HgCd3Se4 in No. 31 / ML-r2SCAN+rVV10 and r2SCAN / stiffness coefficient c66 13 GPa
Ba2ScRh4As3 in No. 115 / ML-r2SCAN / stiffness coefficient c66 53 GPa
ThSe2O6 in No. 103 / ML-r2SCAN+U / stiffness coefficient c66 34 GPa
TiCoB in No. 62 / ML-r2SCAN / stiffness coefficient c66 190 GPa